Values estimated by a neural network for materials that may not exist (not simulated directly).

Within ML-r2SCAN, the Sc-Pd-Zn compound Sc4Pd2Zn (R-3m, No. 166) is found to have a sound velocity v_T (shear mode) of 2.32 km/s.
Within ML-r2SCAN, the Cu-Ti-Pt compound CuTi2Pt6 (Fmmm, No. 69) is found to have a sound velocity v_T (shear mode) of 2.24 km/s.
KCu2P2S6 (C2/m, No. 12) was studied in ML-r²SCAN+rVV10, where its sound velocity v_T (shear mode) equals 2.15 km/s.
Within ML-r2SCAN, Mg2MnSn3S8 (R-3m) is found to have a sound velocity v_T (shear mode) of 2.66 km/s.
Within ML-r2SCAN, the Sr-Zn compound SrZn8 (I4/mmm, No. 139) is found to have a sound velocity v_T (shear mode) of 1.69 km/s.
Within ML-r2SCAN, CaZr2Sc6Rh11Pb3 (P2/m, No. 10) is found to have a sound velocity v_T (shear mode) of 2.14 km/s.
Within ML-r²SCAN+rVV10, MgGeSe2 (Pmn21, No. 31) is found to have a sound velocity v_T (shear mode) of 2.16 km/s.
Within ML-r2SCAN, HfTi2Nb3 (C2/m) is found to have a sound velocity v_T (shear mode) of 1.98 km/s.
the yttrium cobalt antimonide YCo4Sb12 (Im-3, No. 204) was studied in ML-r2SCAN, where its sound velocity v_T (shear mode) equals 2.58 km/s.
the Ga-Pd-In compound Ga2Pd2In3 (C2/m, No. 12) was studied in ML-r2SCAN, where its sound velocity v_T (shear mode) equals 1.88 km/s.
Within ML-r2SCAN, Rh2SbO6 (P42/mnm, No. 136) is found to have a sound velocity v_T (shear mode) of 3.75 km/s.
Within ML-r2SCAN, the Ca-Ag-Au compound Ca6AgAu2 (Immm, No. 71) is found to have a sound velocity v_T (shear mode) of 1.64 km/s.